Machine-learned estimates follow: all values approximate what the named method would give, and none is a calculation or measurement. Some random noise has been added.

ML-estimated HSE06 predicts the binding energy (neutral pair relative to its separate neutral parts, positive if bound) for a pair of adjacent defects in In0.5Ga0.5As, with In and Ga in alternate (001) planes (the real alloy is mostly random) comprising the Sb-on-Ga substitution and Cu occupying one In site to be 1.0 eV.
In this work, the pairwise binding energy for Sn at a site normally held by Ge and In on the Si sublattice on neighbouring sites in SiGe (F-43m) (remark: all defects neutral) at the ML-estimated HSE06 level is 0.63 eV.
The short answer is that the ML-estimated HSE06 binding energy (neutral pair relative to its separate neutral parts, positive if bound) for the C_O substitutional defect and the Nb interstitial in adjacent positions in the HfO2 (P21/c) lattice is 6.3 eV.
[ML-estimated r2SCAN] The dopant segregation energy for the Ru_i defect at the interface that Si(110) forms with Pb (remark: an idealized interface) is -1.32 eV.
Property: segregation energy per dopant atom; system: the Cl_i defect in the interfacial region of Mo/SiGe(110) (remark: an idealized interface); ML-estimated r2SCAN value: -3.2 eV.
Turning to the Pt(001)/PtCoO2(11-20) (delafossite structure) stack with 10.4 C atoms per square nanometre between the layers (remark: not checked against measurements), the ML-estimated r2SCAN relaxed work of adhesion amounts to 1.90 J/m2.
The ML-estimated HSE06 functional places the pairing energy (isolated neutral defects minus neutral pair, positive if bound) for silicon containing the Ga_Si substitutional defect and Ti occupying one Si site as nearest neighbours at about 0.50 eV.
For Ta(110) on tetragonal zirconia-type HfO2(001) with an amount of H equivalent to 0.60 ML where the two meet (remark: this method failed a lab check: a work of adhesion's change between two substrates), the relaxed work of separation (cost per unit area of detaching the film, with the impurity on the more favourable face) expected from ML-estimated r2SCAN+rVV10 is 1.6 J/m2.
For Au(001) on Fe2P-type Pd2Si(11-21) with an amount of Mn equivalent to 0.53 ML trapped beneath the film (remark: not checked against measurements), the ML-estimated r2SCAN relaxed interfacial work of separation is 2.36 J/m2.
